Machine-learning estimates, not calculations

{"formula": "HfO2", "sg": "Pca21", "case": "Lu on Hf's site next to Si on O's site", "xc": "surrogate HSE06", "remark": "shallow levels aren't counted", "charge-state transition level (3-/2-) referenced to the VBM [eV]": 3.66}
{"formula": "α-quartz SiO2", "sg": "P3221", "case": "Ba on Si's site next to Mg on Si's site", "xc": "estimated HSE06", "remark": "shallow levels aren't counted", "charge-state transition level (4-/2-) referenced to the VBM [eV]": 5.18}
{"formula": "monoclinic ZrO₂", "sg": "P2₁/c, monoclinic", "case": "Zn–Mo complex (Zn_{Zr}–Mo_{Zr})", "xc": "ML-estimated HSE06", "remark": "shallow levels aren't counted", "charge-state transition level (2+/3+) referenced to the VBM [eV]": 0.2}
{"formula": "4H-SiC", "case": "Pd–Au complex (Pd_{C}–Au_{Si})", "xc": "estimated HSE06", "remark": "shallow levels aren't counted", "charge-state transition level (-/0) referenced to the VBM [eV]": 1.5}